Estimates only: a machine-learned model predicted what each named method would give, and no value below is a calculation or measurement. Some random noise has been added.

As for the bismuth-on-Ge substitution at the buried interface of Gd₃Si₅-covered Ge(111) (remark: an idealized interface), the interfacial segregation energy with surrogate r2SCAN meta-GGA comes out at about -1.5 eV.
Based on surrogate HSE06 hybrid DFT, the binding energy of the complex for neutral pair from neutral constituents (energy cost of separating the pair) for interstitial H next to interstitial Na in α-Al2O3 (R-3c) is estimated at 0.7 eV.
Surrogate HSE06 hybrid DFT predicts the stepwise interstitial binding energy for the dopant-decorated vacancy Zn2V in diamond-cubic Ge (#227) after capturing an extra silver atom between lattice sites (remark: all defects neutral) to be about 3.2 eV.
If surrogate r2SCAN meta-GGA is used for an extra boron atom between lattice sites sitting between the Ir₂Si film and the SiGe(001) surface (remark: an idealized interface), the resulting segregation energy (dopant energy at the best interface site minus that inside the semiconductor) is -2.4 eV.
The surrogate r2SCAN meta-GGA functional places the segregation energy (final minus initial energy as the dopant leaves the semiconductor interior for the best interface site) for the Cu_i defect at the interface of Ge(111) with an overlayer of TiSi (FeB type) (remark: an idealized interface) at about -1.4 eV.
Question: For the Sc_i defect at the buried interface of Co-covered Si(001) (remark: an idealized interface), what is the segregation energy per dopant atom in surrogate r2SCAN meta-GGA? Answer: -3.18 eV.
With surrogate HSE06 hybrid DFT, the defect-pair binding energy for MoS₂ monolayer with antimony at a site normally held by Mo sitting right next to the S vacancy (remark: all defects neutral) is 2.8 eV.
In surrogate r2SCAN+rVV10, the relaxed work of separation (impurity left on the energetically preferred surface) associated with the Pd(001)/VB(101) boundary decorated with a sheet density of 1.3e15 boron atoms per cm² (remark: this method has passed no lab check, and failed one on pairs that react) is 3.8 J/m^2.
Applied to a C interstitial next to a Hf-on-Si substitution in zinc-blende SiGe (ordered alloy), surrogate HSE06 hybrid DFT gives the complex binding energy (neutral defects, positive = bound) as about 1.96 eV.
The association energy for neutral defects (positive = bound) obtained with surrogate HSE06 hybrid DFT for the complex formed by sulfur-site antimony and an interstitial oxygen atom (Sb_S–O_i) in 2H-tungsten disulphide is 0.1 eV.
Surrogate HSE06 hybrid DFT | a complex of Na in an interstitial position and a missing O atom (Na$_{i}$–v$_{O}$) in tetragonal strontium titanium trioxide (#140) | pairing energy (neutral pair from neutral constituents, positive means attraction) | about 1.3 eV
For the minimum segregation energy (interface minus semiconductor interior, at the most favourable site) for boron on a host lattice site at the interface of Ba (bcc) on Si(001) (remark: an idealized interface), the surrogate r2SCAN meta-GGA value is -0.69 eV.
